| compound | theory | remark | electron barrier from the first layer into the second [eV] |
|---|---|---|---|
| β-Al0.5Ga1.5O3/β-Al1.5In0.5O3 on β-Al0.25Ga1.75O3(001) | an ML model of a dielectric-dependent hybrid+SOC | this method failed a lab check | 0.39 |
| SrTiO3/Ba0.5Sr0.5Hf0.25Ti0.75O3 grown on K0.5Ag0.5NbO3(001) | an ML model of a dielectric-dependent hybrid+SOC | this method failed a lab check | -0.08 |
| Ba0.5Pb0.5ZrO3/LaAl0.25Sc0.75O3 grown on LaGa0.5Y0.5O3(001) | an ML model of a dielectric-dependent hybrid+SOC | this method failed a lab check | 1.71 |
| AgSbO3/Ba0.5Pb0.5TiO3 on Sr0.5Pb0.5TiO3(001) | an ML model of a dielectric-dependent hybrid+SOC | this method failed a lab check | 1.90 |